Ga2 Mg2 Se3 Te2 [P-3m1] was studied in ML-r2SCAN+rVV10 shifted to the HSE06 gap, where its estimated absorption onset relative to the band gap equals 0.621 eV.